ML-DFT-r2SCAN gives Al₃SnCa₂ in R3̄m a predicted energy gap of 0.00 eV.

ML-r²SCAN+rVV10 with HSE06 band edges predicts that an antimony self-interstitial in Sc₃YSb₄ in P4̄3m (remark: further charges may be stable) has a trap level E_t − E_v (1+/0) of 0.48 eV.

ML-DFT-r2SCAN predicts that crystalline NbCu on amorphous HfO2 with 2 O/nm² between them (remark: a learned potential made the glass; this method failed a lab check) has an effective metal work function of 4.05 eV.

ML-r²SCAN+rVV10 predicts that ScYSr₂Se₄ in Pnma has a rigidity modulus of 35.8 GPa.

ML-DFT-r2SCAN gives As in Al at 650 K a ΔG_seg at grain boundaries of -0.47 eV.

ML-r²SCAN+rVV10 predicts that TiN(001) on a Ti-terminated Ti₃AlC₂(0001) (312 MAX type) substrate (remark: this method failed a lab check) has an interfacial cleavage energy of 2.85 J/m^2.

ML-r²SCAN+rVV10 with HSE06 band edges predicts that a film of orthorhombic NiGe(101) on monoclinic La₂Si₂O₇(001) (remark: this method failed a lab check) has an n-type Schottky barrier of 3.25 eV.

ML-HSE06+D3 gives Ba2Sr6Cd4Te3O9 in C2/c a predicted energy gap of 2.61 eV.

ML-DFT-HSE06 predicts that a fluorine interstitial defect in MoO₃ in P2₁/m (remark: further charges may be stable) has a trap level E_t − E_v (1+/0) of 1.75 eV.

ML-DFT-r2SCAN gives PaCr₂NaO₈(112) surface in I4̄m2 (from the bulk band edges) an ionization potential (IP) of 5.79 eV.

ML-r²SCAN+rVV10 gives ML antimonene/Pd(110) an unrelaxed W_sep of 3.13 J/m^2.

ML-DFT-r2SCAN predicts that amorphous ZrO₂ with a GaCd overlayer (remark: a learned potential made the glass) has a rigid work of separation of 0.64 J/m^2.

ML-DFT-r2SCAN predicts that AgCu₆Pd in P4/mmm has a rigidity modulus of 50 GPa.

ML-HSE06+SOC gives the Al₀.₃₁₂₅In₀.₆₈₇₅As/GaP₀.₁₂₅As₀.₈₇₅ heterojunction, (001) orientation, at the in-plane lattice constant of InP (remark: this method failed a lab check) a VBM of the first layer relative to the second layer of -0.26 eV.

ML-DFT-r2SCAN gives Co₀.₆₆Ti₀.₁₆P₀.₁₈ metallic glass (remark: a learned potential made the glass) a mass density ρ_m of 7.47 g cm⁻³.

ML-DFT-r2SCAN predicts that amorphous As58Ta33Sr9 oxide (remark: a learned potential made the glass) has a predicted E_g (with band tails) of 3.50 eV.

ML-r²SCAN+rVV10 predicts that a-Ge₀.₃₆Sb₀.₁₇Se₀.₄₇ (remark: a learned potential made the glass) has a tensile modulus of 28.0 GPa.

ML-DFT-r2SCAN gives Fe₀.₆₅Cr₀.₂₂P₀.₁₃ metallic glass (remark: a learned potential made the glass; the modulus is about 15% above a fully relaxed glass's) a tensile modulus of 139 GPa.

ML-DFT-HSE06 gives a chlorine dopant on a fluorine site in HfBaF₆ in Cmme (remark: further charges may be stable) a trap level E_t − E_v (1+/0) of 2.26 eV.

ML-DFT-r2SCAN gives Sn₃Ti₅Si in P6₃/mcm a bulk elastic modulus of 122 GPa.

ML-r²SCAN+rVV10 gives Cmc21 WP2(010) on Fm-3m PbS(100) (remark: this method failed a lab check) a work of separation (WoS) of 0.54 J/m^2.

ML-r²SCAN+rVV10 with HSE06 band edges predicts that a lithium-site vacancy in Li₄Na₇SiP₅ in P6₃/mmc (growth conditions most conducive to defect formation) (remark: further charges may be stable) has a formation energy with the Fermi level at midgap of 0.55 eV.

ML-DFT-r2SCAN predicts that Ca₉B₂C₄Cl₈ in Cmcm has a r2SCAN high-frequency relative permittivity of 4.06.

ML-DFT-r2SCAN gives a dilute solid solution of titanium in bcc Pt a heat of solution with respect to the pure elemental solute of -4.18 eV.